Q: What does ML-r²SCAN on a learned potential's paths give for Mn vacancy (Va$_{\mathrm{Mn}}$) diffusion in tetragonal NbMn$_{5}$B$_{2}$ (space group I4/mcm, #140) (path: the easiest)?
A: The diffusion barrier is 1.59 eV.

Q: What does ML-hybrid DFT (HSE06) give for N incorporated on the O sublattice (N$_{\mathrm{O}}$) in orthorhombic SnHfO$_{4}$ (space group Cmmm, #65) (remark: further charges may be stable)?
A: The charge-state transition level (0/-1) referenced to the VBM is 2.25 eV.

Task: estimate the ML-DFT (r2SCAN) result for Mg$_{3}$Fe on HfSiO$_{4}$ (remark: a learned potential made the glass).
Answer: unrelaxed work of separation 1.28 J/m2

Q: What does ML-r²SCAN+rVV10 give for SrMoO$_{4}$(001) with a CuPd(110) overlayer (remark: this method failed a lab check)?
A: The interfacial work of separation is 0.75 J/m2.

Q: What does ML-r²SCAN+rVV10 give for amorphous Zn37Ge31W20S12 oxide (remark: a learned potential made the glass)?
A: The E$_{form}$ is -1.89 eV per atom.

Task: estimate the ML-HSE06 with spin–orbit coupling result for the Zn$_{x}$Mg$_{1-x}$S (x = 0.1875)/InAs heterojunction, strained to InP (001) (remark: this method failed a lab check).
Answer: valence-band edge of Zn$_{0.1875}$Mg$_{0.8125}$S above that of InAs -2.06 eV

Q: What does an ML model of an optimally tuned hybrid with spin-orbit coupling give for cubic BeMg$_{3}$S$_{4}$ (space group P$\bar{4}$3m, #215)?
A: The predicted energy gap is 5.54 eV.

Q: What does ML-DFT (r2SCAN) give for tetragonal Pt$_{5}$NiSb (space group P4/mmm, #123)?
A: The predicted energy gap is 0.00 eV.

Task: estimate the ML-DFT (r2SCAN) result for the (210) surface of SmAuO3 (space group Pnma) (remark: 4f levels left out).
Answer: VBM depth below vacuum 5.93 eV

Task: estimate the ML-DFT (r2SCAN) result for a neutral Te vacancy in LiSbGe3Te5 (space group Cm) (Te-rich).
Answer: E$_{form}$ 1.47 eV

Task: estimate the ML-DFT (r2SCAN) result for orthorhombic VSrOF$_{5}$ (space group Pbcm, #57).
Answer: electronic dielectric constant 2.52

Q: What does ML-r²SCAN+rVV10 with HSE06 band edges give for an Ag2BaSnSe4(100) (I222)/silica(10-11) (P3_221) heterostructure, lattice match 4?
A: The valence-band edge of Ag$_{2}$BaSnSe$_{4}$ above that of SiO$_{2}$ is 4.84 eV.

Q: What does ML-DFT (r2SCAN) give for tetragonal Au$_{5}$Si$_{3}$ (space group I4/mcm, #140)?
A: The mean linear CTE at 300 K is 15.6 ppm/°C.

Q: What does ML-hybrid DFT (HSE06) give for monoclinic RbC$_{10}$NF$_{14}$ (space group C2, #5)?
A: The predicted energy gap is 5.34 eV.

Task: estimate the ML-DFT (r2SCAN) result for a neutral vacant Pt site (Va$_{\mathrm{Pt}}$) in orthorhombic PtTh$_{2}$Pm (space group Cmcm, #63) (Pt-rich).
Answer: E$_{form}$ 3.50 eV

Task: estimate the ML-DFT (r2SCAN) result for P as a dilute alloying solute in cubic Rh (space group Fm$\bar{3}$m, #225).
Answer: solution energy referenced to the solute's elemental chemical potential -0.63 eV

Q: What does ML-HSE06 on a learned potential's paths give for Ag vacancy (Va$_{\mathrm{Ag}}$) diffusion in tetragonal AlAgO$_{2}$ (space group I$\bar{4}$2d, #122) (ion charge: 1, path: the easiest)?
A: The diffusion barrier is 0.26 eV.

Q: What does ML-r²SCAN with HSE06 band edges give for Ta on La's site in La2O3 (space group P-3m1) (remark: further charges may be stable)?
A: The charge-state transition level (+1/0) referenced to the VBM is 4.43 eV.

Q: What does ML-HSEsol give for GaAlSb2 (space group I-42d) (remark: without LO-TO splitting)?
A: The ω$_{max}$(Γ) is 329 cm⁻¹.

Q: What does ML-r²SCAN+rVV10 give for I41/amd ThCl4(001) on F-43m InP(100) (remark: this method failed a lab check)?
A: The interfacial work of separation is 0.55 J/m2.

Q: What does ML-PBEsol+U give for rhombohedral VMoSc$_{2}$O$_{6}$ (space group R3, #146) (remark: without LO-TO splitting)?
A: The ω$_{max}$(Γ) is 644 cm⁻¹.

Task: estimate the ML-DFT (r2SCAN) result for orthorhombic InAg$_{4}$Ba$_{3}$ (space group Cmmm, #65).
Answer: predicted energy gap 0.00 eV

Q: What does ML-HSE06 with spin–orbit coupling give for the Al$_{x}$Ga$_{1-x}$P (x = 0.75)/In$_{x}$Al$_{1-x}$P (x = 0.1875) heterojunction, strained to GaAs$_{0.258}$Sb$_{0.742}$ (001) (remark: this method failed a lab check)?
A: The conduction-band edge of In$_{0.1875}$Al$_{0.8125}$P above that of Al$_{0.75}$Ga$_{0.25}$P is 0.11 eV.

Task: estimate the ML-DFT (r2SCAN) result for trigonal CaZnBaSeO$_{6}$ (space group P3, #143).
Answer: electronic dielectric constant 3.80

Task: estimate the ML-r²SCAN+rVV10 result for amorphous H$_{49}$P$_{25}$B$_{19}$Ni$_{7}$ (mass density 1.967 g cm⁻³) (remark: a learned potential made the glass).
Answer: E$_{form}$ 0.02 eV per atom

Q: What does ML-r²SCAN+rVV10 give for Bi(0001) on SnO2(110) (rutile structure) (remark: this method failed a lab check)?
A: The interfacial work of separation is 0.71 J/m2.

Q: What does ML-vdW-DF-cx give for an orthorhombic GaHgSbTe(010) slab (space group Pmn2$_{1}$, #31)?
A: The workfunction is 4.55 eV.

Task: estimate the ML model of a dielectric-dependent hybrid with spin–orbit coupling result for the KTaO$_{3}$/SrSn$_{x}$Ti$_{1-x}$O$_{3}$ (x = 0.5) heterojunction, strained to LSAT (001) (remark: this method failed a lab check).
Answer: valence-band edge of KTaO$_{3}$ above that of SrSn$_{0.5}$Ti$_{0.5}$O$_{3}$ 0.10 eV

Task: estimate the ML-r²SCAN+rVV10 result for amorphous Zr$_{0.77}$Mg$_{0.23}$O$_{1.45}$N$_{0.22}$ (remark: a learned potential made the glass).
Answer: density ρ 5.09 g cm⁻³

Task: estimate the ML-r²SCAN with HSE06 band edges result for K incorporated on the Ca sublattice (K$_{\mathrm{Ca}}$) in tetragonal SnCaTe$_{2}$ (space group P4/nmm, #129) (remark: further charges may be stable).
Answer: charge-state transition level (0/-1) referenced to the VBM 0.00 eV

Q: What does ML-r²SCAN+rVV10 give for amorphous Ge65Te17Se11In7 (remark: a learned potential made the glass)?
A: The Young's modulus E is 50.1 GPa.

Q: What does ML-HSE06 with spin–orbit coupling give for the In$_{x}$Ga$_{1-x}$P (x = 0.5)/Al$_{0.3125}$Ga$_{0.6875}$As$_{0.4375}$Sb$_{0.5625}$ heterojunction, strained to GaAs (001) (remark: this method failed a lab check)?
A: The conduction-band edge of Al$_{0.3125}$Ga$_{0.6875}$As$_{0.4375}$Sb$_{0.5625}$ above that of In$_{0.5}$Ga$_{0.5}$P is 0.14 eV.